Machine-learning estimates for possibly hypothetical materials (not calculations).

ML-r2SCAN run on Na5MgSbO6 (P-31c) finished: DOS effective mass m_d* of the conduction band = 0.39 mₑ
ML-r2SCAN+rVV10 run on C9H12ClCuAs5O6 (P-1) finished: DOS effective mass m_d* of the conduction band = 11.9 mₑ
ML-r2SCAN+rVV10 run on CsInP2S7 (P21) finished: DOS effective mass m_d* of the conduction band = 2.02 mₑ
ML-r2SCAN+rVV10 run on Nb3SeI6Cl (P3m1) finished: DOS effective mass m_d* of the conduction band = 3.1 mₑ
ML-r2SCAN run on Cs₂BaPu₃O₁₂ (P1̄) finished: DOS effective mass m_d* of the conduction band = 6.7 mₑ
ML-r2SCAN run on Rb₃NaCr₂O₈ (Pmn2₁) finished: DOS effective mass m_d* of the conduction band = 13.0 mₑ
ML-r2SCAN+rVV10 run on Na₂TlKCl₆ (R3) finished: DOS effective mass m_d* of the conduction band = 1.55 mₑ
ML-r2SCAN run on Sr₇Si₈NiF₄₈ (R3̄) finished: DOS effective mass m_d* of the conduction band = 26.4 mₑ